# Surrogate-model predictions for real and hypothetical materials (not calculations)

CaLu$_2$Co$_{12}$Ir (C2/m), (100)-oriented surface
functional: ML-RPBE
adsorption energy of CO by RPBE: -1.83 eV

La$_5$AuIn$_4$ (P4/mmm), (101)-oriented surface
functional: an ML model of the study of adsorption in HSE06+D4 (starting from r2SCAN's structures)
adsorption energy of C by HSE06+D4: 2.38 eV

Ir$_3$O$_8$ (R$\bar{3}$), (02$\bar{2}$1)-oriented surface
functional: ML-RPBE
adsorption energy of Cl by RPBE: 0.12 eV

InTi$_3$N$_2$ (P6$_3$/mmc), (10$\bar{1}$0)-oriented surface
functional: ML-DFT (r2SCAN)
adsorption energy of H by r2SCAN: -0.56 eV